Estimates, from a fitted model

Table. ML-estimated electrical resistivity [μΩ cm].
Ta0.8W0.2C0.994, 50
PdMgY, 56
Os₂KN₆, 93
GdAl₁.₁Si₀.₉, 57
Au₃La₅, 138
Ni₂MgAs₂, 34.3
CeYCd, 108
Mn3Ga4SiB8, 79
CuFe2S4, 695
Ti₂P₅, 105
Zr₂CN, 22.7
cubic Sn₂Hf₄O (Fd3̄m), 161
orthorhombic Ga₂NiV (Cmmm), 45.4
Pb₀.₂Zn₀.₈, 23.8
NaCa₃N, 33.9
tetragonal Sn₁₂Ni (I4/mmm), 30.0